Properties predicted by machine learning for materials that may not exist:

ordered LiFeMo0.5W1.5O8 [P1, no. 1]; ML-r2SCAN+U (remark: without LO-TO splitting); ω_max(Γ): 1003 cm^-1
P2O5 [Fdd2, no. 43], point defect S_{O}; ML-r2SCAN with HSE06 band edges (remark: further charges may be stable); donor level (+/0) above E_v: 1.86 eV